Surrogate-model predictions

Q: What does estimated r2SCAN+rVV10 give for tetragonal PdHg(101) on hexagonal AlN(11-20) (remark: this method failed a lab check: work of separation)?
A: The work of separation (WoS) is 1.27 J/m².

Q: What does estimated r2SCAN+rVV10 give for trigonal Ta2C(01-11) on H-phase Ti2AlN(0001)?
A: The work of separation (WoS) is 4.48 J/m².

Q: What does estimated r2SCAN+rVV10 give for P63/mcm Zr5Al3C(10-10) on Pm-3m YPt3(110)?
A: The work of separation (WoS) is 4.81 J/m².

Task: estimate the estimated r2SCAN+rVV10 result for Im-3m K(100) on F-43m ZnSe(110) (remark: this method failed a lab check: work of separation).
Answer: work of separation (WoS) 0.66 J/m²

Q: What does estimated r2SCAN+rVV10 give for Co-ended CoSi(111) (FeSi type) with a Be(0001) overlayer (remark: this method has passed no lab check, and failed one on pairs that react)?
A: The interfacial cleavage energy is 2.92 J/m².

Q: What does estimated r2SCAN+rVV10 give for tetragonal Hf3Te2(001) on body-centered cubic W(110)?
A: The work of separation (WoS) is 1.45 J/m².

Q: What does estimated r2SCAN+rVV10 give for tetragonal NbRu(101) on delafossite PtCoO2(01-12)?
A: The work of separation (WoS) is 3.71 J/m².

Task: estimate the estimated r2SCAN+rVV10 result for tetragonal Ti4O5(101) on hexagonal Mg(10-11).
Answer: work of separation (WoS) 2.01 J/m²

Task: estimate the estimated r2SCAN+rVV10 result for B-ended Mo2B(001) (CuAl2 type) with a Nb(110) overlayer (remark: this method has passed no lab check, and failed one on pairs that react).
Answer: interfacial cleavage energy 5.15 J/m²

Q: What does estimated r2SCAN+rVV10 give for hexagonal MnSb(10-10) on hexagonal MoP(10-11)?
A: The work of separation (WoS) is 2.25 J/m².

Task: estimate the estimated r2SCAN+rVV10 result for bcc Cs(110) on hexagonal LaGa2(10-12).
Answer: work of separation (WoS) 0.76 J/m²

Task: estimate the estimated r2SCAN+rVV10 result for D0a Cu3Al(100) on rhombohedral Ni3C(01-12).
Answer: work of separation (WoS) 4 J/m²

Q: What does estimated r2SCAN+rVV10 give for Pnma TiSi(210) on I4/mcm CuAl2(101)?
A: The work of separation (WoS) is 2.49 J/m².

Task: estimate the estimated r2SCAN+rVV10 result for rhombohedral PdCoO2(01-15) on cubic BeS(100) (remark: this method failed a lab check: work of separation).
Answer: work of separation (WoS) 2.15 J/m²

Q: What does estimated r2SCAN+rVV10 give for hexagonal V2AlC(0001) on monoclinic PbTi3O7(001) (remark: this method failed a lab check: work of separation)?
A: The work of separation (WoS) is 2.97 J/m².

Q: What does estimated r2SCAN+rVV10 give for antifluorite Be2C(111) on tetragonal AgGaSe2(103)?
A: The work of separation (WoS) is 0.6 J/m².

Q: What does estimated r2SCAN+rVV10 give for orthorhombic ScGe(001) on hexagonal Mg(10-10)?
A: The work of separation (WoS) is 1.53 J/m².

Q: What does estimated r2SCAN+rVV10 give for B32 LiGa(100) on cubic TaIr3(100)?
A: The work of separation (WoS) is 3.91 J/m².

Q: What does estimated r2SCAN+rVV10 give for hexagonal close-packed Os(0001) on β-Ta2N(11-2-1)?
A: The work of separation (WoS) is 5.17 J/m².

Task: estimate the estimated r2SCAN+rVV10 result for I4/mmm Ba3In2O6(001) on Fd-3m CoCr2O4(100).
Answer: work of separation (WoS) 1.57 J/m²

Task: estimate the estimated r2SCAN+rVV10 result for MgCu2-type YNi2(100) on cubic SnTe(100) (remark: this method failed a lab check: work of separation).
Answer: work of separation (WoS) 2.46 J/m²

Task: estimate the estimated r2SCAN+rVV10 result for 3C-Ag(110) on cubic NdSe(100).
Answer: work of separation (WoS) 1.36 J/m²

Q: What does estimated r2SCAN+rVV10 give for Ta(110) on YB2(10−11) (aluminium diboride structure) (remark: this method has passed no lab check, and failed one on pairs that react)?
A: The interfacial cleavage energy is 3.41 J/m².

Q: What does estimated r2SCAN+rVV10 give for cubic YZn(110) on rhombohedral LiPb(01-12)?
A: The work of separation (WoS) is 1.76 J/m².

Q: What does estimated r2SCAN+rVV10 give for P6/mmm YCo5(10-10) on Pnma PdGe(101)?
A: The work of separation (WoS) is 3.47 J/m².

Q: What does estimated r2SCAN+rVV10 give for β-Co(110) on trigonal GeO2(01-11) (remark: this method failed a lab check: work of separation)?
A: The work of separation (WoS) is 1.9 J/m².

Task: estimate the estimated r2SCAN+rVV10 result for P63mc MoN(10-11) on P63/m Si3N4(10-10) (remark: this method failed a lab check: work of separation).
Answer: work of separation (WoS) 3.8 J/m²

Task: estimate the estimated r2SCAN+rVV10 result for Pm-3m Ti3InN(100) on I-43d Y2C3(100).
Answer: work of separation (WoS) 3.21 J/m²

Task: estimate the estimated r2SCAN+rVV10 result for B2 TlCl(110) on monoclinic Bi2Se3O10(100).
Answer: work of separation (WoS) 0.25 J/m²

Task: estimate the estimated r2SCAN+rVV10 result for B2 TbZn(100) on cubic Ge(110) (remark: this method failed a lab check: work of separation).
Answer: work of separation (WoS) 2.61 J/m²

Q: What does estimated r2SCAN+rVV10 give for cubic ScSe(100) on orthorhombic LaYO3(100) (remark: this method failed a lab check: work of separation)?
A: The work of separation (WoS) is 1.15 J/m².

Task: estimate the estimated r2SCAN+rVV10 result for orthorhombic FeAl6(100) on hexagonal NiAs(10-10).
Answer: work of separation (WoS) 2.23 J/m²